Estimated by a model fitted to DFT

* F-43m GaAs(100) on F-43m GaP(110): surrogate r²SCAN+rVV10 work of separation 1.49 J m⁻²
* ThO2(110) [Fm-3m] grown on Dy2O2Te(103) [I4/mmm]: surrogate r²SCAN+rVV10 work of separation 1.15 J m⁻²
* Pt(110) [Fm-3m] grown on NaYS2(10-14) [R-3m]: surrogate r²SCAN+rVV10 (remark: this method failed a lab check: work of separation) work of separation 2.06 J m⁻²
* NbAu2(10-10) [P6/mmm] grown on MgF2(101) [P42/mnm]: surrogate r²SCAN+rVV10 (remark: this method failed a lab check: work of separation) work of separation 1.49 J m⁻²